Rough figures, taken from calculations and perturbed at random

{"formula": "4H-SiC", "case": "C_Si-Ga_Si complex", "xc": "approximate HSE06", "position of the 0/-1 level above the VBM [eV]": 0.08}